Crystal & Symmetry & Case & Functional & Remark & Result \\
\hline
La1 O12 Sc3 W2 & R3, No. 146 & - & ML-DFT (r2SCAN) & - & mean linear CTE at 300 K 6.3 ppm/°C \\
alumina–Ir₃Mn interface & - & - & ML-DFT (r2SCAN) & a learned potential made the glass; this method failed a lab check & Φ_m,eff 4.87 eV \\
Ca3 Pd2 Pt1 & P4/mmm, No. 123 & - & ML-DFT (r2SCAN) & - & estimated bandgap energy 0.00 eV \\
Ag1 Fe3 O5 & P6₃/m, No. 176 & - & ML-r²SCAN+U & - & estimated bandgap energy 1.65 eV \\
B3 Ga1 P4 Se2 Si1 & C2/c, No. 15 & - & ML-r²SCAN+rVV10 & - & shear elastic modulus 79 GPa \\
Sb(0001) on SnO2-ended BaSnO3(001) (cubic perovskite structure) & - & - & ML-r²SCAN+rVV10 & this method failed a lab check & work of separation 0.65 J/m² \\
Au3 Pt1 Sr6 & P2₁/c, No. 14 & - & ML-DFT (r2SCAN) & - & compression modulus 31.1 GPa \\
indium oxide (110) (bixbyite type)/Cu₃Au(111) interface & - & - & ML-r²SCAN+rVV10 & this method failed a lab check & work of separation 1.48 J/m² \\
Cu(Tc) alloy at 550 K & - & - & ML-DFT (r2SCAN) & - & grain-boundary segregation free energy ΔG_seg -0.30 eV \\
Sr3Mg2O5 & Immm & - & ML-DFT (r2SCAN) & - & high-frequency dielectric constant ε_∞ 3.46 \\
Ba1 Ga1 Pt1 Sr1 & R3m, No. 160 & - & ML-DFT (r2SCAN) & - & estimated bandgap energy 0.00 eV \\
La1 Ni1 Te3 & Cmcm, No. 63 & - & ML-r²SCAN, quasi-harmonic to first order & - & mean linear thermal expansion coefficient at 300 K from r2SCAN 14.6 ppm/°C \\
O5 Ru1 Sr1 & Cc, No. 9 & - & ML-r²SCAN+rVV10 & - & E_form -1.50 eV per atom \\
amorphous Si₀.₄₈La₀.₄₇Ca₀.₀₅O₁.₇₁ & - & - & ML-DFT (r2SCAN) & a learned potential made the glass & ε(0) 13.9 \\
Cr3 O6 V1 & R32, No. 155 & - & ML-r²SCAN+U & - & estimated bandgap energy 1.38 eV \\
Ag3 Au1 In16(010) surface & Ima2, No. 46 & - & ML-DFT (r2SCAN) & - & surface energy σ 0.42 J/m² \\
Al5 Cu1 Se8 & F-43m, No. 216 & F dopant on a Se site & an ML model of the study of a defect (r²SCAN, against HSE06's band edges) & further charges may be stable & energy of formation of the defect with the Fermi energy at the gap centre, in the growth limit that favours it 1.28 eV \\
monolayer HfSe2 on Ru(10-10) & - & - & ML-r²SCAN+rVV10 & - & unrelaxed work of adhesion 1.51 J/m² \\
RhPd2Pt5 & Fmmm & - & ML-DFT (r2SCAN) & - & estimated bandgap energy 0.00 eV \\
LaGa₀.₇₅In₀.₂₅O₃/lead zirconate interface, strained to PbSnO₃ (001) & - & - & an ML model of a dielectric-dependent hybrid+SOC & this method failed a lab check & ΔE_v (LaGa₀.₇₅In₀.₂₅O₃ relative to PbZrO₃) -0.87 eV \\
thulium oxyiodide (001) with a CsS(101) overlayer & - & - & ML-r²SCAN+rVV10 & this method failed a lab check & work of separation 0.15 J/m² \\
Ag7 Al7 Au1 Ga4 & R3m, No. 160 & - & ML-DFT (r2SCAN) & - & bare plasma frequency ω_pl 5.85 eV \\
Hf₃Ge₂/silicon(001), with segregated Zn & - & - & ML-r²SCAN with HSE06 band edges & this method failed a lab check & n-SBH 0.28 eV \\
C3Zn & I-42d & (102) surface & an ML model of the study of adsorption in HSE06+D4 (starting from r²SCAN's structures) & - & ΔE_O* (HSE06+D4) 0.64 eV \\